Q: What does ML-r²SCAN give for manganese niobium nickel phosphide (Mn3Nb3Ni2P8) (#13)?
A: The longitudinal sound speed is 6.45 km/s.

Task: estimate the ML-r²SCAN result for Al4(PO4)3(OH)3 (C2/c).
Answer: longitudinal sound speed 8.48 km/s

Task: estimate the ML-r²SCAN result for intermetallic V2MnNi3Ga2 (#224).
Answer: longitudinal sound speed 5.60 km/s

Q: What does ML-r²SCAN give for SrAl2S4 (Fddd)?
A: The longitudinal sound speed is 5.36 km/s.

Q: What does ML-r²SCAN give for BaFe2OSe2 (#59)?
A: The longitudinal sound speed is 4.03 km/s.

Task: estimate the ML-r²SCAN result for Ba3Mg4Ir4 (Immm).
Answer: longitudinal sound speed 3.47 km/s

Q: What does ML-r²SCAN give for intermetallic Ta8MnFe2Cu (#3)?
A: The longitudinal sound speed is 4.62 km/s.

Q: What does ML-r²SCAN give for AuRu(SO4)2 (#2)?
A: The longitudinal sound speed is 3.72 km/s.

Q: What does ML-r2SCAN+rVV10 give for Sc5Sb4Te (#87)?
A: The longitudinal sound speed is 4.86 km/s.

Task: estimate the ML-r²SCAN result for stillwellite-type LaSiBO5 (#152).
Answer: longitudinal sound speed 7.20 km/s

Q: What does ML-r²SCAN give for Ba4Ga3CoSi3Pt (#69)?
A: The longitudinal sound speed is 3.83 km/s.

Task: estimate the ML-r2SCAN+rVV10 result for VRh2W3Se2S3O6 (#146).
Answer: longitudinal sound speed 4.06 km/s

Q: What does ML-r²SCAN give for Sc3CuGa5 (C2/m)?
A: The longitudinal sound speed is 5.45 km/s.

Task: estimate the ML-r²SCAN result for intermetallic Sc6Al5In (#71).
Answer: longitudinal sound speed 6.03 km/s

Task: estimate the ML-r²SCAN result for La2Cu3Si15Ni10Ge (#156).
Answer: longitudinal sound speed 6.43 km/s

Q: What does ML-r²SCAN give for intermetallic HfMoMn (#190)?
A: The longitudinal sound speed is 4.71 km/s.